# Approximate values from a learned model for real and hypothetical materials (not first-principles results)

ML-r²SCAN shifted to the HSE06 gap run on Sc3SiN3S2 (space group #148) finished: efficiency of an ideal solar cell 0.5 μm thick by direct absorption = 1.8 %
ML-r²SCAN shifted to the HSE06 gap run on thallium aluminum sulfide Tl3AlS3 (space group #20) finished: efficiency of an ideal solar cell 0.5 μm thick by direct absorption = 12.1 %
ML-r²SCAN+rVV10 shifted to the HSE06 gap run on NH4(H3AsO4)(H2AsO4) (space group #14) finished: efficiency of an ideal solar cell 0.5 μm thick by direct absorption = 0.0 %
ML-r²SCAN+U shifted to the HSE06 gap run on Tl2ZrCaO4 (space group P42/nmc) finished: efficiency of an ideal solar cell 0.5 μm thick by direct absorption = 4.8 %
ML-r²SCAN shifted to the HSE06 gap run on Ba2Sr3CdMg2Si4O16 (space group #156) finished: efficiency of an ideal solar cell 0.5 μm thick by direct absorption = 0.0 %
ML-r²SCAN shifted to the HSE06 gap + spin-orbit coupling run on K2Bi2(SO3)3F2 (space group #8) finished: efficiency of an ideal solar cell 0.5 μm thick by direct absorption = 0.8 %
ML-r²SCAN shifted to the HSE06 gap run on Sc8W8ClO24F7 (space group #60) finished: efficiency of an ideal solar cell 0.5 μm thick by direct absorption = 16.4 %
ML-r²SCAN shifted to the HSE06 gap run on cesium copper oxide CsCu3O2 (space group #164) finished: efficiency of an ideal solar cell 0.5 μm thick by direct absorption = 7.0 %
ML-r²SCAN+U shifted to the HSE06 gap run on cobalt gadolinium oxide CoGd2O4 (space group #2) finished: efficiency of an ideal solar cell 0.5 μm thick by direct absorption = 0.4 %
ML-r²SCAN shifted to the HSE06 gap run on SbDyO4 (space group #141) finished: efficiency of an ideal solar cell 0.5 μm thick by direct absorption = 0.0 %
ML-r²SCAN shifted to the HSE06 gap run on silver copper fluoride AgCuF6 (space group #148) finished: efficiency of an ideal solar cell 0.5 μm thick by direct absorption = 7.4 %
ML-r²SCAN+rVV10 shifted to the HSE06 gap run on BaMgSbBr (space group #129) finished: efficiency of an ideal solar cell 0.5 μm thick by direct absorption = 12.6 %